Task: estimate the ML-r2SCAN with HSE06 band edges result for substitutional Ca on the Sc site in monoclinic Sc2SiO5 [#14] (in the growth that favours it most) (remark: further charges may be stable).
Answer: defect formation energy with E_F halfway between the VBM and CBM 0.08 eV

Task: estimate the ML-DFT (r2SCAN) result for cubic Mo3Na2Se4 [#221].
Answer: elastic shear modulus 16.4 GPa

Task: estimate the ML-r2SCAN+rVV10 with HSE06 band edges result for Sn(100) on KCl(110) (rock salt structure).
Answer: n-type Schottky barrier height 2.94 eV

Q: What does ML-hybrid DFT (HSE06) give for Nb on Hf's site in HfSnO4 [Cmmm] (remark: further charges may be stable)?
A: The (+/0) donor level above the valence band is 3.23 eV.

Q: What does ML-HSE06+SOC give for the In0.3125Ga0.6875As0.375P0.625/In0.625Al0.125Ga0.25As0.375P0.625 heterojunction, (001) orientation, at the in-plane lattice constant of In0.25Al0.75As (remark: this method failed a lab check)?
A: The hole barrier from In0.3125Ga0.6875As0.375P0.625 into In0.625Al0.125Ga0.25As0.375P0.625 is 0.13 eV.

Q: What does ML-r2SCAN+U give for TiV3O8 [P1] (at 300 K)?
A: The lattice thermal conductivity κ_l in the absence of isotopic disorder is 7.9 W m-1 K-1.

Task: estimate the ML-r2SCAN+rVV10 result for Cu6RhTe5 [C2/m].
Answer: enthalpy of formation -0.08 eV/atom

Q: What does ML-DFT (r2SCAN) give for triclinic GaInGe2F10 [#1]?
A: The electron effective mass is 1.33 m_0.

Q: What does ML-r2SCAN+rVV10 give for dilute substitutional O in hexagonal C [#194]?
A: The solution energy relative to the elemental solute is 3.23 eV.

Q: What does ML-DFT (r2SCAN) give for tetragonal Bi2ZnCa(114) [#139]?
A: The work function Φ is 3.78 eV.

Task: estimate the ML-r2SCAN+rVV10 result for Pm-3m YZn(100) on I41/a CaMoO4(101) (remark: this method failed a lab check).
Answer: separation work 1.99 J m⁻²

Task: estimate the ML-r2SCAN+rVV10 result for monoclinic ScLa3Sb4 [#13].
Answer: plasma energy 1.23 eV